Estimated by a model fitted to DFT

Compound; Symmetry; System; Method; Result
4H-SiC; -; H interstitial in the first coordination shell of Na at an interstitial site; surrogate HSE06; binding energy at E_F = the conduction band's bottom 0.9 eV
zinc-blende InP; -; 1NN complex of one P atom in place of a host In atom with a single Ga atom replacing P; ML-HSE06; complex binding energy with E_F at mid-gap 1.77 eV
cubic BAs; -; Li-on-B substitution paired with a single Mo atom replacing B at nearest-neighbour distance; ML-HSE06; binding energy (Fermi level at the conduction band's bottom) 0.39 eV
wurtzite GaN; P63mc; As_Ga-Mn_Ga complex; surrogate HSE06; pair binding energy for a Fermi level at the conduction band's bottom 0.29 eV
β-Ga2O3; -; N_O-Te_O complex; surrogate HSE06; charge-conserving binding energy for N_O(0) + Te_O(+2) → N_O–Te_O(+2) 1.24 eV
cubic Sc2O3; -; V_O defect directly beside Cd occupying one Sc site; ML-predicted HSE06; defect-pair binding energy for Cd_Sc(-1) + v_O(+1) → Cd_Sc–v_O(0) 0.77 eV
α-Al2O3; R-3c; substitutional Fe on the Al site directly beside a single H interstitial; surrogate HSE06; binding energy with the Fermi level at mid-gap 1.03 eV
tetragonal SrTiO3; -; As occupying one O site and one Na atom in place of a host Sr atom on neighbouring sites; ML-HSE06; association energy for As_O(-1) + Na_Sr(-1) → As_O–Na_Sr(-2) 0.03 eV
diamond cubic Si; -; first-neighbour pair formed by one C atom in an interstitial position and Pd substituting for Si; ML-estimated HSE06; complex binding energy for total charge 0 1.6 eV
monoclinic ZrO2; -; Ba at a site normally held by Zr as a nearest neighbour of the Si_O substitutional defect; ML-HSE06; binding energy (positive if they attract) (Ba_Zr(-2) + Si_O(+6) → Ba_Zr–Si_O(+4)) 3.69 eV
cassiterite (SnO2); -; cadmium on the tin site beside substitutional aluminum on the tin sublattice; surrogate HSE06; binding energy (positive if they attract) (Fermi level at mid-gap) 0.02 eV
monoclinic HfO2; -; nearest-neighbor pair of interstitial Fe and substitutional Se on the O sublattice; estimated HSE06; fixed-charge binding energy (q = -2) 0.77 eV
wurtzite AlN; -; Ga_Al-Se_N pair; ML-HSE06; complex binding energy, Ga_Al(0) + Se_N(0) → Ga_Al–Se_N(0) 0.34 eV
2H-WSe2; P63/mmc; Si on Se's site next to Sn on W's site; ML-predicted HSE06; binding energy (positive if they attract) (Si_Se(0) + Sn_W(-1) → Si_Se–Sn_W(-1)) 0.48 eV
bixbyite In2O3; -; Cl_O-Sn_In complex; ML-HSE06; binding energy (positive if they attract) (Cl_O(+1) + Sn_In(+1) → Cl_O–Sn_In(+2)) -0.67 eV
C; Fd-3m; Sb-on-C substitution immediately neighbouring a vacant C site; surrogate HSE06; binding energy of the pair in charge state -1 11.6 eV
β-Si3N4; -; Zn on the Si sublattice immediately neighbouring a single Zr atom replacing Si; ML-estimated HSE06; binding energy associated with Zn_Si(-1) + Zr_Si(0) → Zn_Si–Zr_Si(-1) 0.23 eV
cubic Y2O3; -; one Y atom in place of a host O atom next to S occupying one O site; ML-estimated HSE06; charge-conserving binding energy for S_O(+2) + Y_O(+5) → S_O–Y_O(+7) -0.84 eV
ceria (CeO2); Fm-3m; Si on O's site next to interstitial Fe; ML-predicted HSE06; binding energy in the neutral charge state 1.65 eV
HfSiO4; I41/amd, No. 141; vanadium interstitial complexed with the vanadium interstitial; ML-HSE06 hybrid DFT; binding energy (positive if they attract) (vanadium_i(0) + vanadium_i(+1) → vanadium_i–vanadium_i(+1)) 1.43 eV
cubic GaAs; -; B_Ga-Ge_Ga pair; ML-estimated HSE06; binding energy (positive if they attract) (B_Ga(0) + Ge_Ga(+1) → B_Ga–Ge_Ga(+1)) -0.03 eV
zinc-blende SiGe; -; B_Ge-In_Si pair, an ordered alloy; ML-estimated HSE06; association energy for B_Ge(-1) + In_Si(-1) → B_Ge–In_Si(-2) -0.15 eV
HfZrO4; Pc; Fe_Hf-N_i pair, an ordered alloy; ML-predicted HSE06; binding energy, neutral complex from neutral partners 2.25 eV
InGaZnO4; P2/m; B_Ga-Sn_In complex, an ordered alloy; ML-predicted HSE06; fixed-charge binding energy for B_Ga(0) + Sn_In(+1) → B_Ga–Sn_In(+1) 0 eV